Machine-learning estimates, not calculations

Formula	Space group	System	Theory	Remark	Result
baddeleyite (O2Zr)	-	complex formed by zirconium-site tungsten and zirconium-site zinc (WZr–ZnZr)	estimated HSE	shallow levels aren't counted	(1+/0) defect level above the top of the valence band 0.84 eV
monoclinic HfO2	P21/c	complex formed by hafnium-site lutetium and an interstitial cobalt atom (Lu_Hf–Co_i)	ML-predicted HSE	shallow levels aren't counted	(1-/2-) defect level above the top of the valence band 5.31 eV